# Properties predicted by machine learning for real and hypothetical materials

[ML-r2SCAN] amorphous SiO2/HfO2 with an oxide layer of 50% Li and 50% U (remark: a learned potential made the glass; this method failed a lab check; the HfO2 is largely crystalline): V_th shift = -0.594 V
[ML-r2SCAN] InAsTeSe glass (atomic ratio In:As:Te:Se = 26:20:8:46) (remark: a learned potential made the glass): dielectric constant κ (static) = 18.4
[ML-r²SCAN+rVV10] Cu(111) on BaF2(110) (fluorite structure) (remark: this method failed a lab check): ideal work of separation = 0.38 J m-2
[ML-r²SCAN+rVV10 with HSE06 band edges] Fe(110) on a Sn-ended CaSnO3(010) substrate: electron injection barrier = 1.05 eV